Values estimated by a neural network for known or invented materials (not first-principles results).

Calculations on amorphous Mg/Zn-doped SnO₂ (13 cation % Mg and 11 cation % Zn) with ML-r²SCAN+rVV10 (remark: a learned potential made the glass) yield an E of 127 GPa.
With ML-r²SCAN+rVV10, we obtain for a-ITO (In:Sn = 87:13) (remark: a learned potential made the glass) an E of 111 GPa.
With ML-r²SCAN+rVV10, we obtain for a-Si-Ga-La-O (cation ratio Si:Ga:La = 64:27:9) (remark: a learned potential made the glass) an E of 66 GPa.
Calculations on amorphous Al50Ta34Y16 oxynitride with 7% N with ML-r²SCAN+rVV10 (remark: a learned potential made the glass) yield an E of 126 GPa.
With ML-r²SCAN, we obtain for amorphous cobalt-scandium-boron alloy (55 at.% Co, 6 at.% Sc and 39 at.% B) (remark: a learned potential made the glass; the modulus is about 15% above a fully relaxed glass's) an E of 211 GPa.
Calculations on amorphous arsenic-tellurium-selenium-sulfur (27 at.% As, 25 at.% Te, 29 at.% Se and 19 at.% S) with ML-r²SCAN+rVV10 (remark: a learned potential made the glass) yield an E of 16 GPa.
Calculations on amorphous Ge62Se38 with ML-r²SCAN+rVV10 (remark: a learned potential made the glass) yield an E of 44 GPa.
Calculations on a-Y₃₃.₅B₇.₃O₅₅N₄.₁ with ML-r²SCAN+rVV10 (remark: a learned potential made the glass) yield an E of 105 GPa.
Calculations on amorphous niobium-hydrogen (86 at.% Nb and 14 at.% H, density 1.372 g/cm³) with ML-r²SCAN+rVV10 (remark: a learned potential made the glass) yield an E of 86 GPa.
Calculations on amorphous germanium-tellurium-selenium (25 at.% Ge, 18 at.% Te and 57 at.% Se) with ML-r²SCAN+rVV10 (remark: a learned potential made the glass) yield an E of 15 GPa.
Calculations on amorphous Ta70Ni22Zr8 oxide with ML-r²SCAN+rVV10 (remark: a learned potential made the glass) yield an E of 99 GPa.
With ML-r²SCAN+rVV10, we obtain for amorphous Si90Sr10 oxide (remark: a learned potential made the glass) an E of 65 GPa.
With ML-r²SCAN+rVV10, we obtain for a-Ca₂₁.₅Si₂₀.₇O₄₇.₄N₁₀.₄ (remark: a learned potential made the glass) an E of 86 GPa.
Calculations on amorphous Al57Si26K9Hf8 oxide with ML-r²SCAN+rVV10 (remark: a learned potential made the glass) yield an E of 98 GPa.
Calculations on amorphous Si86Al7Fe7 oxide with ML-r²SCAN+rVV10 (remark: a learned potential made the glass) yield an E of 69 GPa.
Calculations on amorphous gallium-germanium-tellurium (19 at.% Ga, 49 at.% Ge and 32 at.% Te) with ML-r²SCAN+rVV10 (remark: a learned potential made the glass) yield an E of 51 GPa.
With ML-r²SCAN+rVV10, we obtain for a-SiB₀.₅₇₆C₁.₂₇₃N₀.₁₈₂ (density 2.071 g/cm³) (remark: a learned potential made the glass) an E of 158 GPa.
With ML-r²SCAN+rVV10, we obtain for amorphous indium-germanium-tellurium (35 at.% In, 22 at.% Ge and 43 at.% Te) (remark: a learned potential made the glass) an E of 33 GPa.
With ML-r²SCAN+rVV10, we obtain for amorphous Ge42Cu45O13 at 2.881 g/cm³ (remark: a learned potential made the glass) an E of 130 GPa.
With ML-r²SCAN+rVV10, we obtain for amorphous iron-boron (24 at.% Fe and 76 at.% B, density 2.836 g/cm³) (remark: a learned potential made the glass) an E of 424 GPa.
Calculations on a-Hf-Al-O (cation ratio Hf:Al = 61:39) with ML-r²SCAN+rVV10 (remark: a learned potential made the glass) yield an E of 156 GPa.
Calculations on amorphous indium-germanium-selenium (15 at.% In, 20 at.% Ge and 65 at.% Se) with ML-r²SCAN+rVV10 (remark: a learned potential made the glass) yield an E of 21 GPa.
Calculations on amorphous Bi39S26Ti35 with ML-r²SCAN+rVV10 (remark: a learned potential made the glass) yield an E of 52 GPa.
Calculations on amorphous tungsten-germanium-boron alloy (88 at.% W, 8 at.% Ge and 4 at.% B) with ML-r²SCAN (remark: a learned potential made the glass; the modulus is about 15% above a fully relaxed glass's) yield an E of 218 GPa.
Calculations on a-Si₃₂.₄B₃.₆O₅₁.₉N₁₂.₂ with ML-r²SCAN+rVV10 (remark: a learned potential made the glass) yield an E of 87 GPa.
With ML-r²SCAN+rVV10, we obtain for amorphous silicon-boron-tellurium-selenium (31 at.% Si, 16 at.% B, 39 at.% Te and 14 at.% Se) (remark: a learned potential made the glass) an E of 25 GPa.
With ML-r²SCAN+rVV10, we obtain for amorphous indium-germanium-silicon (47 at.% In, 24 at.% Ge and 29 at.% Si) (remark: a learned potential made the glass) an E of 61 GPa.
With ML-r²SCAN+rVV10, we obtain for a-Al₁₄.₂B₁₂.₂Si₁₁.₉O₅₈.₇N₃.₁ (remark: a learned potential made the glass) an E of 74 GPa.
With ML-r²SCAN+rVV10, we obtain for a-Si-Y-O (cation ratio Si:Y = 58:42) (remark: a learned potential made the glass) an E of 88 GPa.
With ML-r²SCAN+rVV10, we obtain for amorphous In65Ge20Zr15 oxide (remark: a learned potential made the glass) an E of 105 GPa.
Calculations on amorphous Bi-doped SiO₂ (3 cation % Bi) with ML-r²SCAN+rVV10 (remark: a learned potential made the glass) yield an E of 65 GPa.
Calculations on amorphous arsenic-antimony-tellurium-selenium (13 at.% As, 22 at.% Sb, 57 at.% Te and 8 at.% Se) with ML-r²SCAN+rVV10 (remark: a learned potential made the glass) yield an E of 20 GPa.